Machine-learning estimates, not calculations

monoclinic HfO2, nearest-neighbor pair of substitutional Ta on the Hf sublattice and a Ni_Hf substitution by estimated HSE06 (remark: shallow levels aren't counted) => E_C − ε(-1/-2) 0.85 eV